Surrogate-model predictions

## film of Al(110) (Fm-3m) on CaP(10-10) (P-62m)
ML-r2SCAN+rVV10 results
remark: this method failed a lab check: work of separation
work of separation: 1.67 J m-2

## In(101)/TiSi2(010) (C49 type) interface
ML-r2SCAN+rVV10 results
remark: this method has passed no lab check, and failed one on pairs that react
work of separation: 1.63 J m-2

## Pt(111)/Al-terminated 211 MAX-structured Ta2AlC(0001) interface
ML-r2SCAN+rVV10 results
remark: this method has passed no lab check, and failed one on pairs that react
work of separation: 5.08 J m-2

## Cmcm NiB(110) on Fd-3m Si(100)
ML-r2SCAN+rVV10 results
remark: this method failed a lab check: work of separation
work of separation: 3.43 J m-2

## Pm-3m YbPd(110) on Fm-3m Cu(100)
ML-r2SCAN+rVV10 results
work of separation: 2.61 J m-2

## film of TiSi(001) (Pnma) on Cu3AsS4(010) (Pmn21)
ML-r2SCAN+rVV10 results
remark: this method failed a lab check: work of separation
work of separation: 2.18 J m-2

## Fm-3m LaSe(100) on P63/mmc Ti3SiC2(10-12)
ML-r2SCAN+rVV10 results
work of separation: 1.58 J m-2

## film of Nb3B2(100) (P4/mbm) on TiAl3(112) (I4/mmm)
ML-r2SCAN+rVV10 results
work of separation: 3.91 J m-2

## Fm-3m Cu(110) on Fd-3m LuIr2(110)
ML-r2SCAN+rVV10 results
work of separation: 3.9 J m-2

## I4/mcm CuAl2(110) on R-3m RbHoSe2(0001)
ML-r2SCAN+rVV10 results
remark: this method failed a lab check: work of separation
work of separation: 0.28 J m-2

## film of Nb2Se3(10-1) (P21/m) on Ag3PO4(110) (P-43n)
ML-r2SCAN+rVV10 results
remark: this method failed a lab check: work of separation
work of separation: 0.65 J m-2

## film of BaCl2(001) (Pnma) on Te2O5(100) (P21)
ML-r2SCAN+rVV10 results
work of separation: 0.74 J m-2

## film of LaH2(110) (Fm-3m) on Hf(0001) (P63/mmc)
ML-r2SCAN+rVV10 results
work of separation: 1.91 J m-2

## film of LaMg3(100) (Fm-3m) on BaSnF6(10-10) (R-3)
ML-r2SCAN+rVV10 results
remark: this method failed a lab check: work of separation
work of separation: 2.16 J m-2

## film of PrMg(110) (Pm-3m) on Ag2F(10-10) (P-3m1)
ML-r2SCAN+rVV10 results
work of separation: 3.14 J m-2

## film of Nb21S8(100) (I4/m) on TaS2(0001) (P63/mmc)
ML-r2SCAN+rVV10 results
work of separation: 2.21 J m-2